# A fitted model's guesses for materials that may not exist

Formula & Symmetry & System & Theory & Remark & (0/-1) CTL above the VBM [eV] \\
\hline
Ag$_{2}$BeSiTe$_{4}$ & I$\bar{4}$ & Si-site Al (Al$_{\mathrm{Si}}$) & ML-r2SCAN with HSE06 band edges & further charges may be stable & 0.04 \\
SiO$_{2}$ & P3$_{2}$21 & Si-site B (B$_{\mathrm{Si}}$) & ML-DD-RSH-CAM & further charges may be stable & 4.02 \\
MgSO4·4H2O & P1 & N on O's site & ML-DD-RSH-CAM & further charges may be stable & 4.45 \\
InSe & P6$_{3}$/mmc & Se-site Sb (Sb$_{\mathrm{Se}}$) & ML-DD-RSH-CAM & further charges may be stable & 0.52 \\
BaAl$_{2}$Sb$_{2}$O$_{7}$ & R32 & Ba-site K (K$_{\mathrm{Ba}}$) & ML-DD-RSH-CAM & further charges may be stable & 1.44 \\
CaSn$_{3}$S$_{4}$ & R$\bar{3}$m & S-site N (N$_{\mathrm{S}}$) & ML-r2SCAN+rVV10 with HSE06 band edges & further charges may be stable & 0.00 \\
Li$_{2}$O$_{2}$ & P6$_{3}$/mmc & O-site N (N$_{\mathrm{O}}$) & ML-HSE06 hybrid DFT & further charges may be stable & 3.20 \\
GaTaO4 & P2/c & Mg on Ga's site & ML-DD-RSH-CAM & further charges may be stable & 1.67 \\
YSc(AsO$_{4}$)$_{2}$ & I$\bar{4}$m2 & vacancy on the Y sublattice (V$_{\mathrm{Y}}$) & ML-r2SCAN with HSE06 band edges & further charges may be stable & 1.58 \\
CsAlSi$_{3}$O$_{8}$ & P$\bar{1}$ & Al antisite on the Si site (Al$_{\mathrm{Si}}$) & ML-r2SCAN with HSE06 band edges & further charges may be stable & 1.97 \\
PdSeO3 & P21/m & F on O's site & ML-DD-RSH-CAM & further charges may be stable & 2.69 \\
Ca$_{3}$ZrSi$_{2}$O$_{9}$ & P2$_{1}$/c & Zr-site Nb (Nb$_{\mathrm{Zr}}$) & ML-r2SCAN with HSE06 band edges & further charges may be stable & 5.18 \\
Li$_{2}$CdBr$_{4}$ & Cmmm & Li antisite on the Cd site (Li$_{\mathrm{Cd}}$) & ML-r2SCAN with HSE06 band edges & further charges may be stable & 1.01 \\
Ba2InO3F & P4/nmm & Ni on Ba's site & ML-r2SCAN with HSE06 band edges & further charges may be stable & 2.52 \\
GaSeCl & Pnnm & Ni on Ga's site & ML-r2SCAN+rVV10 with HSE06 band edges & further charges may be stable & 1.18 \\
BaZn(BO$_{3}$)F & P$\bar{6}$ & B-site Si (Si$_{\mathrm{B}}$) & ML-HSE06 hybrid DFT & further charges may be stable & 3.89 \\